# Predictions of a model fitted to DFT

Crystal	Space group	Functional	Interband imaginary permittivity ε″ at 0.75 eV
intermetallic Y₂PtSn₆	Cmmm	ML-r2SCAN	43.7
Sc4Co2RhZn	R-3m	ML-r2SCAN	38.6
LaScNi	R3c	ML-r2SCAN	41.7
intermetallic Sr₃Mg₇InRh₂	I4̄2m	ML-r2SCAN	50.5
calcium gold phosphide (Ca₂Au₅P₂)	P4/mmm	ML-r2SCAN	21.9
Sc₉SbTe₂P₆	P3̄m1	ML-r²SCAN+rVV10	14.5
intermetallic Y₃Ga₂PdAu₆	Pmm2	ML-r2SCAN	52
TaCu₁₂Ge₂Au₃	F4̄3m	ML-r2SCAN	81
intermetallic Y₃AgAl₃Sn₂	P6̄2m	ML-r2SCAN	21.4
Tb₄CSe₃	C2/m	ML-r²SCAN+rVV10	11.1
La4RuCd	F-43m	ML-r2SCAN	72
Yb2Gd3Co3Pd6Pt	I-4m2	ML-r2SCAN	42.6
lead yttrium nitride (Pb₂Y₄N₃)	R3̄m	ML-r2SCAN	26.3
ordered Hf₀.₂₅Ti₀.₇₅N	P6₃/mmc	ML-r2SCAN	59
copper nickel silicide (Cu₂NiSi)	P4mm	ML-r2SCAN	28.0
Y10Zr3Al8Au3	P3m1	ML-r2SCAN	44.8